Output of a DFT surrogate for known or invented materials:

crystal; symmetry; theory; K0 [GPa]
Sn3GaIn; P21/m, #11; ML-DFT (r2SCAN); 44.6